None of the values below was calculated or measured; each is a machine-learned estimate of what the named method would yield. Some random noise has been added.

With exchange and correlation described by estimated r2SCAN+rVV10, the relaxed work of separation for the RuAl(110)/RuB2(210) (ruthenium diboride structure) boundary decorated with N at 12.8 atoms per nm² (remark: this method has passed no lab check, and failed one on pairs that react) is 2.3 J/m2.
The estimated r2SCAN number for the best-site segregation energy of Sb substituting for Si at the plane of contact between Mg (hcp) and SiGe(001) (remark: an idealized interface) is -2.4 eV.
The value we adopt for the estimated r2SCAN segregation energy (negative when the best interface site is more stable than a site inside the semiconductor) of an interstitial vanadium atom at the interface between Pd2Ge (Fe2P type) and SiGe(001) (remark: an idealized interface) is about -1.67 eV.
Our estimated HSE06 estimate of the pair binding energy (energy of the isolated neutral defects minus that of the neutral pair) for the Zr interstitial adjacent to the P_Ge substitutional defect in germanium is about 1.05 eV.
The table lists the estimated HSE06 pair binding energy (neutral charge states, negative if unbound) for a substitutional Br atom and interstitial Au side by side in Si as 1.9 eV.
System: TiN(001) on FeB-type TiB(210) with 2.6 atoms of Cl per square nanometre where the two meet (remark: not checked against measurements); functional: estimated r2SCAN; relaxed film-substrate work of separation: 0.1 J/m2.
